Machine-learning estimates for known or invented materials (not first-principles results).

We ran ML-r2SCAN+rVV10 on Sr₃LaMn₂Cd₂O₁₂ in P4mm and found that its enthalpy of formation is -2.34 eV/atom.